Machine-learning estimates for known or invented materials (not simulated directly):

When amorphous Sb52S35Se13 is calculated with ML-DFT-r2SCAN (remark: a learned potential made the glass), the dielectric constant κ (static) is 26.5. We ran ML-r²SCAN+rVV10 with HSE06 band edges on WS2(0001)/BaCu2Se2(001) and found that its valence-band edge of WS2 above that of BaCu2Se2 is -0.41 eV. We ran ML-DFT-r2SCAN on AlZnRuNi (F-43m, cubic) and found that its formation enthalpy is -0.46 eV/atom. We ran ML-DFT-r2SCAN on the (210) surface plane of CoYC2 (P41, tetragonal) and found that its work function is 3.48 eV. When amorphous Ge43Se32Si25 is calculated with ML-r²SCAN+rVV10 (remark: a learned potential made the glass), the energy of formation ΔE_f is -0.04 eV/atom. We ran ML-r²SCAN+rVV10 on amorphous Si53B38Sr9 oxide (remark: a learned potential made the glass) and found that its energy of formation ΔE_f is -2.86 eV/atom. We ran ML-r²SCAN+rVV10 on LaOCl(001) on rhombohedral Al2O3(0001) (remark: this method failed a lab check) and found that its work per unit area to separate the interface into two free surfaces is 0.60 J m-2. When the (10-11) surface plane of Chevrel-phase Mo3Se4 is calculated with ML-RPBE, the adsorption energy of OH calculated with the RPBE functional is 0.18 eV. We ran ML-r²SCAN on a learned potential's paths on Zn migration by the interstitial mechanism in CdZn7S8 (F-43m) (charge: 2, path: the easiest) and found that its activation energy for migration is 0.81 eV. We ran ML-r²SCAN+U on SiTi4O6 (Pmm2, orthorhombic) and found that its hole eff. mass is 2.60 m_e. We ran ML-r²SCAN+rVV10 on the ZnO(10−10)–Ga(010) interface (remark: this method failed a lab check) and found that its reversible work per unit area to separate the interface into two free surfaces is 1.42 J m-2. We ran ML-DFT-r2SCAN on the (10-11) surface plane of ZrBaTeSe6 (P-31c, trigonal) and found that its γ_surf is 0.23 J m-2. We ran ML-r²SCAN+rVV10 on the Sc(10-10)–1L-InSe interface and found that its ideal work of separation (unrelaxed) is 5.88 J m-2. We ran ML-DFT-r2SCAN on InPt4Ta3 (R-3m, rhombohedral) and found that its predicted energy gap is 0.00 eV. We ran ML-r²SCAN+rVV10 with HSE06 band edges on TaRu(110) on top of Ca4P2O(001) (remark: this method failed a lab check) and found that its electron injection barrier is 0.11 eV. When RuHf2Si2 (R3, rhombohedral) is calculated with ML-DFT-r2SCAN, the ω_p is 1.83 eV.